ML-DFT-r2SCAN predicts that a dilute Bi solute in W (Pm-3n) has a solution enthalpy referenced to the pure solute element of 3.85 eV. ML-DFT-r2SCAN gives the (0001) surface of ScOF (R-3m) (from the bulk band edges) an ionisation energy of 7.63 eV. ML-r2SCAN+rVV10 gives melt-quenched amorphous Hf–Al–O–N (35.4 at.% Hf, 1.9 at.% Al, 40.8 at.% O and 21.9 at.% N) (remark: a learned potential made the glass) an energy of formation of -2.97 eV per atom. an ML model of a dielectric-dependent hybrid+SOC predicts that the β-AlxIn1−xGaO3 (x = 0.75)/β-Al1.25In0.5Ga0.25O3 heterojunction grown on β-Al0.25Ga1.75O3(010) (remark: this method failed a lab check) has a valence band offset (β-Al0.75In0.25GaO3 relative to β-Al1.25In0.5Ga0.25O3) of 0.16 eV. ML-DFT-r2SCAN gives SrAc2MgIn2Au5 (P3m1) an intraband plasma frequency of 3.80 eV. ML-DFT-HSE06 predicts that K2InCoS4 (C2) has an estimated VBM–CBM gap of 1.95 eV. ML-DFT-r2SCAN predicts that Y3Hf9Ga2C13 (P21/m) has an estimated VBM–CBM gap of 0.00 eV. ML-r2SCAN with HSE06 band edges gives the RuSb/3C-SiC(001) interface (remark: this method failed a lab check) a Schottky barrier height for electrons of 0.59 eV. ML-r2SCAN and r2SCAN+rVV10 predicts that Rb2LaNpTe4 (P2/m) has a total (electronic + ionic) dielectric constant of 11.8. ML-DFT-r2SCAN gives CaInGe2Ir2 (I4/mmm) a formation enthalpy of -0.50 eV per atom. ML-DFT-r2SCAN gives CoAl3 (P4/mmm) a formation enthalpy of -0.27 eV per atom. ML-r2SCAN+rVV10 gives melt-quenched amorphous InGeSiTe (atomic ratio In:Ge:Si:Te = 10:4:6:80) (remark: a learned potential made the glass) a Young's modulus (Y) of 20.1 GPa. ML-DFT-r2SCAN gives La6Nb5In4FeO29 (P1) an incompressibility of 164 GPa. an ML model of a dielectric-dependent hybrid+SOC predicts that the β-Al1.25In0.25Ga0.5O3/β-(AlxGa1−x)2O3 (x = 0.25) heterojunction grown on β-Al0.25Ga1.75O3(010) (remark: this method failed a lab check) has a conduction band offset (β-Al0.5Ga1.5O3 relative to β-Al1.25In0.25Ga0.5O3) of -0.25 eV. ML-DFT-r2SCAN gives MgHfPtIr (F-43m) an intraband plasma frequency of 6.46 eV. ML-r2SCAN with HSE06 band edges gives the Pd2Si/AlGaN2(0001) interface (remark: this method failed a lab check) a Schottky barrier height for electrons of 1.95 eV.